tetragonal TlInPaCl₆ (P4bm)
functional: ML-r2SCAN and r2SCAN+rVV10
static dielectric constant: 11.4

orthorhombic Sr₃Ge₂O₇ (Cmc2₁)
functional: ML-DFT-r2SCAN
static dielectric constant: 19.5

KGaAs2O7 (R3)
functional: ML-DFT-r2SCAN
static dielectric constant: 8.2

rhombohedral Pa₂PuO₇ (R-3m)
functional: ML-DFT-r2SCAN
static dielectric constant: 28.4

monoclinic Lu₂Mg₃O₆ (C2/m)
functional: ML-DFT-r2SCAN
static dielectric constant: 15.4

tetragonal Fe₂Si₃ (P-4c2)
functional: ML-DFT-r2SCAN
static dielectric constant: 80

trigonal Cd₂Al₂S₅ (P-3m1)
functional: ML-r2SCAN and r2SCAN+rVV10
static dielectric constant: 10.2

rhombohedral Mg₂InAlO₅ (R3m)
functional: ML-r2SCAN and HSE06
static dielectric constant: 8.3

NaSr(CO3)(OH) (Pc)
functional: ML-DFT-r2SCAN
static dielectric constant: 8.0

trigonal Rb₂UF₆ (P-3m1)
functional: ML-r2SCAN+U and HSE06
static dielectric constant: 8.2

rhombohedral ZnNiF₆ (R-3)
functional: ML-r2SCAN+U
static dielectric constant: 6.9

cubic Li₆MgBr₈ (Fm-3m)
functional: ML-DFT-r2SCAN
static dielectric constant: 12.2

triclinic Ba₃SrSi₈O₈N₈ (P1)
functional: ML-DFT-r2SCAN
static dielectric constant: 11.1

cubic Ca₂AlNbO₆ (Fm-3m)
functional: ML-DFT-r2SCAN
static dielectric constant: 35.6

tetragonal InMgVO₄ (P4)
functional: ML-r2SCAN+U
static dielectric constant: 11.6

tetragonal CuZnF₄ (I4/mcm)
functional: ML-r2SCAN and HSE06
static dielectric constant: 8.1

orthorhombic CaGeS₂ (Pmc2₁)
functional: ML-DFT-r2SCAN
static dielectric constant: 29.3

hexagonal Ca₄Mg₃F₁₄ (P-62m)
functional: ML-DFT-r2SCAN
static dielectric constant: 11.2

Sr2MnS3 (Pnma)
functional: ML-DFT-r2SCAN
static dielectric constant: 11.1

FeTa2O4 (I41/a)
functional: ML-r2SCAN+U and HSE06
static dielectric constant: 16.7

BeHgSn2As4 (R-3)
functional: ML-DFT-r2SCAN
static dielectric constant: 18.8

triclinic Ba₂MoO₅ (P1)
functional: ML-DFT-r2SCAN
static dielectric constant: 11.7

Ca2BiAt (P63/mmc)
functional: ML-r2SCAN and r2SCAN+rVV10
static dielectric constant: 14.1

monoclinic Lu₂GeO₅ (C2/c)
functional: ML-DFT-r2SCAN
static dielectric constant: 10.9